# Values estimated by a neural network for possibly hypothetical materials (not calculations)

Cu3Ta on amorphous ZrO2 with 2 O/nm² between them was studied in ML-DFT-r2SCAN (remark: a learned potential made the glass), where its unrelaxed interfacial separation energy per unit area equals 2.62 J/m².
Within ML-DFT-r2SCAN, a film of Hf3Rh on ZrO2 (remark: a learned potential made the glass) is found to have an unrelaxed interfacial separation energy per unit area of 4.22 J/m².
Within ML-DFT-r2SCAN, a film of crystalline NiZr on Al2O3 (remark: a learned potential made the glass) is found to have an unrelaxed interfacial separation energy per unit area of 3.56 J/m².
Mn3Zr on amorphous ZrO2 was studied in ML-DFT-r2SCAN (remark: a learned potential made the glass), where its unrelaxed interfacial separation energy per unit area equals 3.62 J/m².